ML-r2SCAN+rVV10 gives a stack of two ThLaTe6 monolayers (remark: this method failed a lab check) a separation work of 0.364 J/m2.